Surrogate-model predictions for known or invented materials (not calculations):

formula; space group; case; theory; formation energy of a close antisite pair [eV]
Sr2ZrTiN4; P4mm; N–Sr antisite pair, charge: 0; ML-r2SCAN; 7.77
Gd(SeO3)Cl; Pnma; Cl–O antisite pair, charge: 0; ML-r2SCAN; 2.92
Rh2CrFe3; I422; Cr and Fe on each other's sites, charge: 0; ML-r2SCAN; -0.07
Sc4Ru7P6; P-4; P–Ru antisite pair, charge: 0; ML-r2SCAN; 2.96
PdCr2F8; P4_2nm; Cr–Pd antisite pair, charge: 0; ML-r2SCAN; 1.52
Mg30CaZnO32; P4/mmm; Ca–Mg antisite pair, charge: 0; ML-r2SCAN; 0.06
Nb2VIn; Imm2; In–V antisite pair, charge: 0; ML-r2SCAN; 0.31
SrCaAu4; P6/mmm; Au–Ca antisite pair, charge: 0; ML-r2SCAN; 2.43
Mg3PdAu; Cmcm; Mg–Au antisite pair, charge: 0; ML-r2SCAN; 0.90
SrMgGe; P4/nmm; Sr–Mg antisite pair, charge: 0; ML-r2SCAN; 2.53
C12H14AgN7O3; C2/c; O–Ag antisite pair, charge: 0; ML-r2SCAN; 2.29
PdIrPoO6; P-31c; Ir–Po antisite pair, charge: 0; ML-r2SCAN; 1.62
barium hydroxide; P2_1/c; Ba–H antisite pair, charge: 0; ML-r2SCAN; 3.74
magnesium silicon phosphide; I-42d; Mg–Si antisite pair, charge: 0; ML-r2SCAN; 2.01
SrRh6Si4; P-6m2; Rh–Sr antisite pair, charge: 0; ML-r2SCAN; 4.67
Y2MgIn2; P4/mbm; Mg and Y on each other's sites, charge: 0; ML-r2SCAN; 1.06
zirconium monoarsenide; I4_1md; As–Zr antisite pair, charge: 0; ML-r2SCAN; 7.17
Ca2Pd2Zn; C2/c; Zn–Pd antisite pair, charge: 0; ML-r2SCAN; 0.72
RhSn5; I4/mcm; Rh–Sn antisite pair, charge: 0; ML-r2SCAN; 1.95
VFeGe; C2/m; Ge–Fe antisite pair, charge: 0; ML-r2SCAN; 1.64
Ag5Sn2Se7; Cc; Ag–Sn antisite pair, charge: 0; ML-r2SCAN; 0.83
Ba7PdAl16O32; P1; Al and Ba on each other's sites, charge: 0; ML-r2SCAN+U; 3.93
WIr3; Pm-3m; Ir–W antisite pair, charge: 0; ML-r2SCAN; 1.61
MgBeS2; P-4m2; Mg–S antisite pair, charge: 0; ML-r2SCAN+rVV10; 7.82